Machine-learning estimates, not calculations

[ML-estimated r2SCAN+rVV10] hexagonal InGaO₃(112̄0) covered by orthorhombic CaNb₂O₄(100): work of interfacial separation = 1.73 J m-2
[ML-estimated r2SCAN+rVV10] hexagonal MoP(101̄1) covered by cubic YH₂(110): work of interfacial separation = 2.32 J m-2
[ML-estimated r2SCAN+rVV10] tetragonal MnIr(110) covered by cubic V(110): work of interfacial separation = 5.5 J m-2
[ML-estimated r2SCAN+rVV10] cubic PrH₂(110) covered by W(110) [Pm3̄n]: work of interfacial separation = 2.83 J m-2